Estimates from a network trained on simulations for materials that may not exist.

ML-r2SCAN run on rhombohedral Be2CsF17La3Sc (No. 160) finished: formation energy = -3.92 eV per atom
ML-r2SCAN run on trigonal C6Cs6Pt3Si2 (No. 164), (01-11) surface finished: surface energy = 0.25 J/m²
ML-HSE06 run on monoclinic La2O6Se (No. 15), v_La defect (remark: further charges may be stable) finished: transition level above valence band (+1/0) = 1.62 eV
ML-HSE06 run on trigonal BrCl2Na3 (No. 164), (01-11) surface, from the bulk band edges finished: ionization energy = 7.07 eV
ML-r2SCAN run on monoclinic GaO2PS2 (No. 5) finished: static dielectric constant = 6.45
ML-r²SCAN+rVV10 run on monoclinic Hf2Li3S9Sc12Te11 (No. 11) finished: predicted band gap = 0.00 eV
ML-r2SCAN run on monoclinic CHfN2Te (No. 6) finished: electron effective mass = 0.73 electron masses
ML-r²SCAN+rVV10 run on TiAl(101) on top of Sc-terminated ScB2(11−21) (aluminium diboride type) (remark: this method failed a lab check) finished: work of separation = 2.44 J/m²